A fitted model's guesses for known or invented materials.

Mg4SnB2(010) surface (C2/m, no. 12) by ML-r²SCAN → E_vac − EF 3.78 eV
ScPtGa (Pnma), Ga and Pt on each other's sites, charge: 0 by ML-r²SCAN → close anti-site pair energy 1.19 eV
SrF2 (111) covered by Sn (100) by ML-r²SCAN+rVV10 with HSE06 band edges → Schottky barrier height for electrons 3.61 eV
amorphous Si1O1.45N0.36 on InP by ML-r²SCAN with hybrid band edges (remark: a learned potential made the glass; this method failed a lab check) → ΔEc (Si1O1.45N0.36 relative to InP) 4.09 eV
Sr4V2O9(100) surface (I-43m, no. 217), from the bulk band edges by ML-HSE06 → ionization energy 6.08 eV
HfTi4Os5 (P4/mmm, no. 123) by ML-r²SCAN → elastic shear modulus 136 GPa
ScYTe3(001) surface (Cmcm, no. 63), from the bulk band edges by ML-HSE06 → ionization energy 5.10 eV
single-layer Bi2Se3 in contact with HfN (100) by ML-r²SCAN+rVV10 with HSE06 band edges (remark: this method failed a lab check) → Schottky barrier height for electrons -0.88 eV
CuAu3 (110) [Pm-3m]/MgO2H2 (0001) [P-3m1] stack by ML-r²SCAN+rVV10 with HSE06 band edges (remark: this method failed a lab check) → Schottky barrier height for electrons 3.53 eV
amorphous Y0.6Ca0.4O1.11P0.12 on GaN by ML-r²SCAN with hybrid band edges (remark: a learned potential made the glass; this method failed a lab check) → ΔEc (Y0.6Ca0.4O1.11P0.12 relative to GaN) 1.25 eV
Mo solute in Ru at 600 K by ML-r²SCAN → grain boundary segregation free energy -0.15 eV
AgZnGaS3 (I-42d, no. 122) by ML-r²SCAN → electron effective mass m* 0.199 m0